Estimated by a model fitted to DFT

Fm-3m Rb₂O(110) with an I4/mmm Mn₂Au(001) overlayer by ML-estimated r2SCAN+rVV10 (remark: this method failed a lab check: work of separation) -> work of separation 1.2 J/m²